Machine-learning estimates, not calculations

Task: estimate the ML-predicted r2SCAN+rVV10 result for P4/nmm CaHBr(001) on F-43m AlAs(110).
Answer: separation work 0.24 J m⁻²

Task: estimate the ML-predicted r2SCAN+rVV10 result for P63/mmc V2AlC(0001) on Pm-3m YZn(100).
Answer: separation work 3.72 J m⁻²

Q: What does ML-predicted r2SCAN+rVV10 give for tetragonal Ca$_{4}$P$_{2}$O(001) covered by cubic LuRh$_{2}$(111) (remark: this method failed a lab check: work of separation)?
A: The separation work is 2.18 J m⁻².

Q: What does ML-predicted r2SCAN+rVV10 give for orthorhombic AlInN$_{2}$(100) [wurtzite (11-20)] covered by cubic ZnSe(110)?
A: The separation work is 1 J m⁻².

Task: estimate the ML-predicted r2SCAN+rVV10 result for hexagonal PtSb(10-10) covered by cubic CoSi$_{2}$(111).
Answer: separation work 1.83 J m⁻²

Q: What does ML-predicted r2SCAN+rVV10 give for tetragonal TiAlN$_{2}$(110) [rock salt (100)] covered by hexagonal WB$_{2}$(10-12)?
A: The separation work is 2.63 J m⁻².

Q: What does ML-predicted r2SCAN+rVV10 give for orthorhombic Si$_{2}$N$_{2}$O(110) covered by cubic Nb(111) (remark: this method failed a lab check: work of separation)?
A: The separation work is 2.8 J m⁻².

Q: What does ML-predicted r2SCAN+rVV10 give for cubic LiZn(111) covered by W(110) [Im-3m]?
A: The separation work is 2.95 J m⁻².